# Neural-network predictions for possibly hypothetical materials (not first-principles results)

Si₃As₂S₃ (C2, monoclinic), neutral vacancy on the S sublattice, μ_S at the S-rich limit by ML-r²SCAN+rVV10 => defect formation energy 2.3 eV